Approximate values from a learned model for real and hypothetical materials

compound & symmetry & case & functional & remark & result \\
\hline
trigonal BaCa2As2 & P-3m1, No. 164 & - & ML-r²SCAN+rVV10 & - & K0 40.3 GPa \\
junction between PbSnO3 and CaSnO3 on a (001) KNbO3 substrate & - & - & an ML model of a dielectric-dependent hybrid + SOC & this method failed a lab check & valence-band edge of PbSnO3 above that of CaSnO3 1.24 eV \\
a-Ga6Se79Te15 & - & - & ML-r²SCAN with HSE06's shift & a learned potential made the glass; this method failed a lab check & estimated Tauc gap energy ET 1.06 eV \\
tetragonal SrGaAlTe4 & P4/nbm, No. 125 & lithium dopant on a strontium site & ML-HSE06 & further charges may be stable & acceptor ionization energy (0/1-) 0.06 eV \\